A fitted model's guesses for known or invented materials (not calculations).

With ML-r²SCAN with HSE06 band edges, we obtain for MgRh on H-terminated diamond(001) (remark: this method failed a lab check) a p-type SBH of 0.71 eV.
With ML-r²SCAN with HSE06 band edges, we obtain for YPd3 on AlGaN2(10-10) (remark: this method failed a lab check) a p-type SBH of 2.18 eV.
Calculations on HfIr3 on diamond(001) with ML-r²SCAN with HSE06 band edges (remark: this method failed a lab check) yield a p-type SBH of 1.03 eV.
Calculations on a V2C/β-Ga2O3(100) Schottky contact with ML-r²SCAN with HSE06 band edges (remark: this method failed a lab check) yield a p-type SBH of 4.02 eV.
Calculations on a CaAg/AlGaN2(000-1) Schottky contact with ML-r²SCAN with HSE06 band edges (remark: this method failed a lab check) yield a p-type SBH of 2.20 eV.
With ML-r²SCAN with HSE06 band edges, we obtain for a PdSb/InAs(110) Schottky contact (remark: this method failed a lab check) a p-type SBH of 0.54 eV.
Calculations on a MoB/InP(110) Schottky contact with ML-r²SCAN with HSE06 band edges (remark: this method failed a lab check) yield a p-type SBH of 1.08 eV.
Calculations on a Sc3RuC4/CdZnTe2(110) Schottky contact with ML-r²SCAN with HSE06 band edges (remark: this method failed a lab check) yield a p-type SBH of 1.17 eV.
Calculations on a C49-TiSi2/AlN(0001) Schottky contact with ML-r²SCAN with HSE06 band edges (remark: this method failed a lab check) yield a p-type SBH of 3.16 eV.
Calculations on ErZn12 on GaSb(001) with ML-r²SCAN with HSE06 band edges (remark: this method failed a lab check; 4f levels left out) yield a p-type SBH of 0.28 eV.
Calculations on a ScH2/BeTe(001) Schottky contact with ML-r²SCAN with HSE06 band edges (remark: this method failed a lab check) yield a p-type SBH of 0.97 eV.
Calculations on a Zr3Au/ZnS(001) Schottky contact with ML-r²SCAN with HSE06 band edges (remark: this method failed a lab check) yield a p-type SBH of 2.44 eV.
Calculations on a LaRu2/β-Ga2O3(001) Schottky contact with ML-r²SCAN with HSE06 band edges (remark: this method failed a lab check) yield a p-type SBH of 4.29 eV.
With ML-r²SCAN with HSE06 band edges, we obtain for a ScCu2Ga/ZnS(110) Schottky contact (remark: this method failed a lab check) a p-type SBH of 2.39 eV.
With ML-r²SCAN with HSE06 band edges, we obtain for a Sc5Si3/6H-SiC(000-1) Schottky contact (remark: this method failed a lab check) a p-type SBH of 1.94 eV.
Calculations on Pt3In on AlN(10-10) with ML-r²SCAN with HSE06 band edges (remark: this method failed a lab check) yield a p-type SBH of 2.34 eV.
Calculations on an YSb/AlN(0001) Schottky contact with ML-r²SCAN with HSE06 band edges (remark: this method failed a lab check) yield a p-type SBH of 3.30 eV.
With ML-r²SCAN with HSE06 band edges, we obtain for a FeAs/SiGe(100) Schottky contact (remark: this method failed a lab check) a p-type SBH of 0.36 eV.
Calculations on Hf2Au on Si(111), with segregated B with ML-r²SCAN with HSE06 band edges (remark: this method failed a lab check) yield a p-type SBH of 0.69 eV.
Calculations on a Ni3B/ZnO(10-10) Schottky contact with ML-r²SCAN with HSE06 band edges (remark: this method failed a lab check) yield a p-type SBH of 2.51 eV.
Calculations on a Co2Si/GaN(10-10) Schottky contact with ML-r²SCAN with HSE06 band edges (remark: this method failed a lab check) yield a p-type SBH of 2.22 eV.
With ML-r²SCAN with HSE06 band edges, we obtain for RhAs on Si(001), with segregated Pd (remark: this method failed a lab check) a p-type SBH of 0.48 eV.
With ML-r²SCAN with HSE06 band edges, we obtain for a Ti3Pd5/Si(100) Schottky contact (remark: this method failed a lab check) a p-type SBH of 0.60 eV.
Calculations on a TaIr3/AlSb(001) Schottky contact with ML-r²SCAN with HSE06 band edges (remark: this method failed a lab check) yield a p-type SBH of 0.47 eV.
Calculations on an AuPb3/Ga2AsSb(001) Schottky contact with ML-r²SCAN with HSE06 band edges (remark: this method failed a lab check) yield a p-type SBH of 0.16 eV.
Calculations on an ErS/ZnO(0001) Schottky contact with ML-r²SCAN with HSE06 band edges (remark: this method failed a lab check; 4f levels left out) yield a p-type SBH of 2.93 eV.
Calculations on a Ni3Al/ZnO(0001) Schottky contact with ML-r²SCAN with HSE06 band edges (remark: this method failed a lab check) yield a p-type SBH of 2.91 eV.
With ML-r²SCAN with HSE06 band edges, we obtain for an YGa2/Si(100) Schottky contact, with W segregation (remark: this method failed a lab check) a p-type SBH of 0.87 eV.
With ML-r²SCAN with HSE06 band edges, we obtain for TiGa3 on F-terminated diamond(110) (remark: this method failed a lab check) a p-type SBH of 4.44 eV.
Calculations on a ZrNi2Ga/H-terminated diamond(100) Schottky contact with ML-r²SCAN with HSE06 band edges (remark: this method failed a lab check) yield a p-type SBH of 0.79 eV.
Calculations on a NbN/Ga2AsP(001) Schottky contact with ML-r²SCAN with HSE06 band edges (remark: this method failed a lab check) yield a p-type SBH of 0.67 eV.
With ML-r²SCAN with HSE06 band edges, we obtain for a ScRh/Si(111) Schottky contact, with F segregation (remark: this method failed a lab check) a p-type SBH of 0.74 eV.